According to ML-hybrid DFT (HSE06), sulfur on the cadmium site in tetragonal Cd2TeS in P-4m2 (remark: further charges may be stable) has an acceptor ionization energy (0/-1) of 1.09 eV.

At the ML-DD-RSH-CAM level, nitrogen substituting for selenium in tetragonal AlGaAg2Se4 in I-4 (remark: further charges may be stable) shows an acceptor ionization energy (0/-1) of 0.42 eV.

At the ML-hybrid DFT (HSE06) level, the copper interstitial in hexagonal BeTe in P6_3mc (remark: further charges may be stable) shows an acceptor ionization energy (0/-1) of 2.25 eV.

At the ML-hybrid DFT (HSE06) level, a selenium-site vacancy in orthorhombic MoWSe4 in Cmm2 (remark: further charges may be stable) shows an acceptor ionization energy (0/-1) of 0.91 eV.

According to ML-r2SCAN with HSE06 band edges, Hg on Ga's site in HgGa2GeAs4 in P42/mnm (remark: further charges may be stable) has an acceptor ionization energy (0/-1) of 0.00 eV.

According to ML-hybrid DFT (HSE06), nitrogen substituting for oxygen in orthorhombic Li2Mg2S3O12 in Pbcn (remark: further charges may be stable) has an acceptor ionization energy (0/-1) of 3.01 eV.

At the ML-r2SCAN+rVV10 with HSE06 band edges level, arsenic substituting for sulfur in tetragonal Ga2TeS4 in I4/m (remark: further charges may be stable) shows an acceptor ionization energy (0/-1) of 0.55 eV.

At the ML-hybrid DFT (HSE06) level, Sb vacancy in Cd2SnSiSb4 in I-4 (remark: further charges may be stable) shows an acceptor ionization energy (0/-1) of 0.19 eV.

At the ML-r2SCAN with HSE06 band edges level, magnesium substituting for lutetium in tetragonal Lu2Te3 in P-4 (remark: further charges may be stable) shows an acceptor ionization energy (0/-1) of 0.02 eV.

At the ML-hybrid DFT (HSE06) level, phosphorus substituting for sulfur in monoclinic AlZnAsS in Cc (remark: further charges may be stable) shows an acceptor ionization energy (0/-1) of 0.29 eV.

At the ML-hybrid DFT (HSE06) level, yttrium on the cerium site in rhombohedral Y3CeLi4Se8 in R-3m (remark: further charges may be stable) shows an acceptor ionization energy (0/-1) of 1.83 eV.

At the ML-r2SCAN with HSE06 band edges level, Li on Ca's site in Ag2CaGeO4 in I-4 (remark: further charges may be stable) shows an acceptor ionization energy (0/-1) of 1.00 eV.